Values estimated by a neural network for materials that may not exist (not calculations)

Ba2BeCdSe4 [I-42m]
functional: ML-DFT-HSE06
estimated band gap: 2.55 eV

VBiP2O8 [Cmme]
functional: ML-DFT-HSE06
estimated band gap: 3.32 eV

CaInLuO4 [Cmcm]
functional: ML-DFT-HSE06
estimated band gap: 3.38 eV

KTe3 [R3m]
functional: ML-DFT-HSE06
estimated band gap: 0.17 eV

KLuBeF6 [P21/m]
functional: ML-DFT-HSE06
estimated band gap: 9.82 eV

Ca9Sn2Bi8P2 [P-43n]
functional: ML-DFT-HSE06
estimated band gap: 0.00 eV

CeAu4AlP [P4/mmm]
functional: ML-DFT-HSE06
estimated band gap: 0.00 eV

ordered FrKSi0.5Ge0.5F6 [P-3m1]
functional: ML-DFT-HSE06
estimated band gap: 8.35 eV

Be4SeO7 [P63mc]
functional: ML-DFT-HSE06
estimated band gap: 3.32 eV

Fr2LiPuI6 [Fm-3m]
functional: ML-DFT-HSE06
estimated band gap: 2.93 eV

La2YMgTe5 [Cmc21]
functional: ML-DFT-HSE06
estimated band gap: 0.00 eV

LaY2Ag3F12 [P3]
functional: ML-DFT-HSE06
estimated band gap: 4.71 eV

Ac8Si5Se15 [R-3m]
functional: ML-DFT-HSE06
estimated band gap: 1.52 eV

CaNiPtP2 [Cm]
functional: ML-DFT-HSE06
estimated band gap: 0.00 eV

KSrBAs2O8 [Cc]
functional: ML-DFT-HSE06
estimated band gap: 6.04 eV

Cs2RbNbSe4 [Cmc21]
functional: ML-HSEsol
estimated band gap: 2.73 eV